Read every value below as a machine-learned estimate of what the stated method would give, not as a calculation or measurement. Some random noise has been added.

The estimated DFT-HSE06 binding energy (positive if they attract) (between neutral defects) for Bi_Ge–Li_i in diamond-cubic germanium is 0.3 eV.
For the Ni-Ag pair (Ni$_{Ge}$–Ag$_{i}$) in Ge (germanium), the E$_{bind}$ (neutral pair from neutral constituents, > 0 is attractive) expected from estimated DFT-HSE06 is about 1.5 eV.
Property: binding energy (positive if they attract) (between neutral defects); system: Ag at a substitutional site complexed with Mn at a substitutional site in Si; estimated DFT-HSE06 value: 0.4 eV.
The table lists the estimated DFT-HSE06 Eb for neutral defects (positive means attraction) for the Au–Pd complex (Au_{Si}–Pd_{Si}) in zinc-blende SiGe (an ordered alloy) as about 0.7 eV.
Method: estimated DFT-HSE06; property: binding energy (positive if they attract) (between neutral defects); structure: Nb on Si's site next to Sc on Si's site in diamond cubic Si (Fd-3m); value: about 3.2 eV.
When a vacant site bordered by one Zn and one Mg in substitutional positions in diamond-cubic Ge is treated with estimated DFT-HSE06, the cluster binding energy (isolated neutral vacancy and dopants minus the neutral cluster) is about 2.47 eV.
The table lists the estimated DFT-HSE06 incremental interstitial binding energy for the complex formed when Zn at an interstitial site joins a monovacancy with two Se substituted in its first shell in diamond-cubic Ge (Fd-3m) (remark: all defects neutral) as 3.5 eV.
Turning to an aluminum–selenium defect pair (Al_i–Se_Ge) in α-germanium, the estimated DFT-HSE06 binding energy of the complex (neutral pair from neutral constituents, energy cost of separating the pair) amounts to 1.9 eV.
The value we adopt for the estimated DFT-HSE06 incremental binding energy (separate cluster and interstitial minus the combined complex, all neutral) of interstitial Ti attached to a cluster of two B substituted next to a vacancy in silicon (Si) is 4.0 eV.
Going by estimated DFT-HSE06, the total complex binding energy (summed formation energies of the neutral constituents minus that of the neutral cluster) for a monovacancy with one S and two Ga substituted in its first shell in diamond cubic silicon (Fd-3m) should be 5.6 eV.
The estimated DFT-HSE06 value of the binding energy (neutral defects, positive = bound) for a silver–beryllium defect pair (Ag_Ge–Be_Ge) in diamond-cubic germanium (Fd-3m, No. 227) is 0.5 eV.
This section concerns a single Be3MgV defect in Ge (remark: all defects neutral), whose total vacancy-dopant binding energy in estimated DFT-HSE06 is 2.8 eV.
